We used a machine-learned model to estimate what the named method would give for every value below; these are not calculations or measurements. Some random noise has been added.

The value we adopt for the ML-predicted HSE06 hybrid DFT E_bind (positive = bound) for neutral defects of a nearest-neighbor Fe_Ti–Sr_Ti pair in rutile titanium dioxide is 0.8 eV.
Our ML-predicted r2SCAN+rVV10 estimate of the relaxed film-substrate work of separation for the Pd(001)/rhombohedral oxyfluoride-type YOF(0001) boundary decorated with 4.0e14 C atoms per square centimetre (remark: this method failed a lab check: a work of adhesion's change between two substrates) is 0.7 J/m^2.
According to ML-predicted r2SCAN meta-GGA, the segregation energy (best interface site versus semiconductor bulk, negative values favour pile-up) for the C_i defect placed at the ZrGe₂ (C49)-on-SiGe(001) interface (remark: an idealized interface) equals about -2.0 eV.
The predicted interfacial segregation energy (energy at the preferred interface site, taking the semiconductor interior as zero) for an interstitial vanadium atom at the Ga₂O₃/Si₃Ge(001) interface (remark: an idealized interface; a learned potential made the glass), using ML-predicted r2SCAN meta-GGA, is -3.0 eV.
The table lists the ML-predicted r2SCAN meta-GGA interfacial segregation energy (energy at the preferred interface site, taking the semiconductor interior as zero) for one S atom in place of a host Si atom at the interface that Si(001) forms with ScAs (remark: an idealized interface) as about -1.70 eV.
[ML-predicted HSE06 hybrid DFT] The attachment energy (one extra neutral interstitial joining a neutral cluster, positive if bound) for an interstitial Ag atom attached to a single Sb3V defect in α-Ge is about 2.12 eV.
Checked the ML-predicted HSE06 hybrid DFT binding energy (positive if they attract) (between neutral defects) for Li on Si's site next to Pd on Si's site in diamond cubic Si (Fd-3m) and got about 1.6 eV.
In the case of Cu(001) on rock salt-type VN(110) with a sheet density of 1.1e15 Zr atoms per cm² where the two meet (remark: not checked against measurements), the relaxed adhesion energy (work per area to split the interface, minimized over which surface keeps the impurity) from ML-predicted r2SCAN meta-GGA is 3.6 J/m^2.
The ML-predicted r2SCAN meta-GGA functional places the impurity-modified work of separation for the interface between Be(0001) and Mo-terminated rhombohedral MoB2-type MoB₂(0001) containing an amount of H equivalent to 0.43 ML (remark: not checked against measurements) at 2.4 J/m^2.
The short answer is that the ML-predicted HSE06 hybrid DFT binding energy (positive if they attract) (between neutral defects) for a nearest-neighbor Ag_i–Sc_i pair in zinc-blende AlAs (F-43m) is about 0.5 eV.
Next is Al on Cd's site next to P on Te's site in zinc-blende CdTe (F-43m), where ML-predicted HSE06 hybrid DFT puts the Eb (energy released on pairing) for neutral defects at about 1.69 eV.
When an extra Ag atom between lattice sites attached to a cluster of two Al substituted next to a vacancy in diamond-cubic Ge is treated with ML-predicted HSE06 hybrid DFT, the neutral-interstitial binding energy is 3.14 eV.
The work of separation obtained with ML-predicted r2SCAN meta-GGA for Rh(001) on HfO₂(100) (polar orthorhombic hafnia type) with Cl impurities at 1.1e15 cm⁻² trapped beneath the film (remark: not checked against measurements) is 0.4 J/m^2.
Going by ML-predicted HSE06 hybrid DFT, the total binding energy (fully separated minus clustered, neutral charge states throughout) for the Sn3SbV cluster in Si should be about 3.8 eV.
When interstitial Fe next to interstitial N in α-Al2O3 (R-3c) is treated with ML-predicted HSE06 hybrid DFT, the association energy (positive if bound) for neutral defects is 5.47 eV.
The ML-predicted r2SCAN meta-GGA data give the minimum segregation energy (interface minus semiconductor interior, at the most favourable site) for an extra Ta atom between lattice sites at an interface site in the NiSi/Ge(001) stack (remark: an idealized interface) as about -2.7 eV.
Density functional theory with ML-predicted HSE06 hybrid DFT puts the overall binding energy for a complex of one vacancy and one Bi and two Ga on adjoining lattice sites in diamond cubic Si (Fd-3m) (remark: all defects neutral) at 4.8 eV.
